a-Sn0.8In0.12Zr0.08O1.94 by ML-r2SCAN with HSE06's shift (remark: a learned potential made the glass; this method failed a lab check) → predicted Tauc bandgap E_g 2.46 eV
Ag3In on an InGaAs2(110) substrate by ML-r²SCAN → areal energy density of the interface 0.61 J/m2
AsBr3Ca6P2 [C2/m, no. 12] by ML-r2SCAN+rVV10 → average electron effective mass 0.48 m₀
La4Cd2GeS14 [P-1] by ML-r2SCAN+rVV10 → K_0 49.7 GPa
a-Si0.63La0.27Al0.1O1.815 by ML-HSE (remark: a learned potential made the glass) → predicted E_g including tail states 5.77 eV
(001)-oriented Br2CaHg3O18V6 surface [P-1, no. 2] by ML-r2SCAN+rVV10 → ionization potential 7.61 eV
As2CaH2O7 [C2/c, no. 15], point defect C_O by ML-r2SCAN with HSE06 band edges (remark: further charges may be stable) → (0/1−) CTL above the VBM 3.48 eV
AlVO4 [Cmcm], (011) surface by ML-r2SCAN+rVV10 → ionization potential 8.19 eV
a-As6Ge3Se91 by ML-r²SCAN (remark: a learned potential made the glass) → static dielectric constant ε_0 8.5
Pnma TiSi(001) on P-4m2 AlGaAs2(100) [zincblende (110)] by ML-r2SCAN+rVV10 (remark: this method failed a lab check) → work of separation 1.40 J/m2
(001)-oriented Ge2IrPt surface [P21/m, no. 11] by ML-r²SCAN → electron work function 4.69 eV
In0.0625Al0.625Ga0.3125As/InxAl1−xP (x = 0.8125) heterojunction grown on InP(001) by ML-HSE06 + SOC (remark: this method failed a lab check) → valence band offset E_v(first layer) − E_v(second layer) 0.32 eV
La [P63/mmc], dilute Ge solute by ML-r²SCAN → enthalpy of dissolution of the solute from its elemental form -1.39 eV
B27Fe64P9 metallic glass by ML-r²SCAN (remark: a learned potential made the glass; the modulus is about 15% above a fully relaxed glass's) → E 193 GPa
As4BeGa2Si [P-42m, no. 111] by ML-r2SCAN+rVV10 → ΔE_f -0.32 eV atom⁻¹
a-Al0.36B0.32Hf0.32O1.66 by ML-r2SCAN+rVV10 (remark: a learned potential made the glass) → density 5.30 g/cc